Y2Pt4AgGe3 (P-4m2) by ML-r²SCAN → resistivity times mean free path 14 ×10⁻¹⁶ Ω m²
Mn3Ta2Se8 (Pbam) by ML-r²SCAN → resistivity times mean free path 105 ×10⁻¹⁶ Ω m²
Y2Ni12Sb7 (P-6) by ML-r²SCAN → resistivity times mean free path 27 ×10⁻¹⁶ Ω m²
Sb2FeCo9 (P4/mmm) by ML-r²SCAN → resistivity times mean free path 13 ×10⁻¹⁶ Ω m²
Ga3Ir2Si4 (C2/m) by ML-r²SCAN → resistivity times mean free path 21 ×10⁻¹⁶ Ω m²
τ-boride Zr2Ni21B6 by ML-r²SCAN → resistivity times mean free path 15 ×10⁻¹⁶ Ω m²
Hf2Te4SnP3 (P-4m2) by ML-r²SCAN → resistivity times mean free path 33 ×10⁻¹⁶ Ω m²
Pt2GaSn3 (C2221) by ML-r²SCAN → resistivity times mean free path 24 ×10⁻¹⁶ Ω m²
Ca4GaSrP2 (Ama2) by ML-r²SCAN+rVV10 → resistivity times mean free path 66 ×10⁻¹⁶ Ω m²
BiZr6Ga12 (R-3) by ML-r²SCAN → resistivity times mean free path 26 ×10⁻¹⁶ Ω m²
Sr2Au4Zn3Al (P-4m2) by ML-r²SCAN → resistivity times mean free path 15 ×10⁻¹⁶ Ω m²
TiPd2Pt (Cmcm) by ML-r²SCAN → resistivity times mean free path 28 ×10⁻¹⁶ Ω m²
YZrNi4 (F-43m) by ML-r²SCAN → resistivity times mean free path 14 ×10⁻¹⁶ Ω m²
CaRhAg4 (F-43m) by ML-r²SCAN → resistivity times mean free path 16 ×10⁻¹⁶ Ω m²
Sr2Eu2Cu6Si5Sn5 (Immm) by ML-r²SCAN → resistivity times mean free path 28 ×10⁻¹⁶ Ω m²
CaZrSi2 (Cmcm) by ML-r²SCAN → resistivity times mean free path 26 ×10⁻¹⁶ Ω m²